Estimates for ideal, clean interfaces

Task: estimate the ML-estimated r2SCAN+rVV10 result for a D022 NbGa3 (101)/FeB-type ZrGe (001) junction.
Answer: work of separation 2.44 J m⁻²